Neural-network predictions for real and hypothetical materials.

| Compound | Space group | Case | Functional | Remark | Result |
|---|---|---|---|---|---|
| Ba<sub>0.5</sub>Ca<sub>0.5</sub>Hf<sub>0.25</sub>Sn<sub>0.75</sub>O<sub>3</sub>/NaTaO<sub>3</sub>, coherently strained to (001)-oriented KTa<sub>0.5</sub>Nb<sub>0.5</sub>O<sub>3</sub> | - | - | an ML model of a dielectric-dependent hybrid with spin–orbit coupling | this method failed a lab check | conduction band discontinuity ΔE<sub>c</sub> (positive if higher in NaTaO<sub>3</sub>) -0.71 eV |
| actinium(III) chloride | P6<sub>3</sub>/m | point defect Hf<sub>Ac</sub> | ML-HSE | further charges may be stable | trap level E<sub>t</sub> − E<sub>v</sub> (-/0) 5.51 eV |
| Sr<sub>2</sub>PdZn<sub>3</sub>Ga<sub>4</sub> | P-4m2 | - | ML-r²SCAN | - | incompressibility 64 GPa |
| monoclinic HfSe<sub>3</sub>(001)/orthorhombic Y<sub>3</sub>TaO<sub>7</sub>(010) heterojunction | - | - | ML-r2SCAN+rVV10 with HSE06 band edges | - | valence band discontinuity ΔE<sub>v</sub> (positive if higher in HfSe<sub>3</sub>) 1.14 eV |
| monolayer PtS2 on Zn(0001) | - | - | ML-r2SCAN+rVV10 | - | work of separation without relaxation 0.58 J/m2 |
| zinc thioindate | P2<sub>1</sub> | Zn diffusion via vacancies, ion charge: 2, path: the easiest | ML-r2SCAN+rVV10 on a learned potential's paths | - | migration energy 1.37 eV |
| BiAs<sub>2</sub>Ir<sub>3</sub>Se<sub>3</sub> | P2<sub>1</sub>3 | - | ML-r²SCAN | without LO-TO splitting | maximum zone-center phonon frequency (no LO-TO splitting) 264 1/cm |
| melt-quenched amorphous Al<sub>0.19</sub>Ge<sub>0.16</sub>Te<sub>0.34</sub>Se<sub>0.31</sub> | - | - | an ML model of a learned potential | - | density 4.59 g/cm^3 |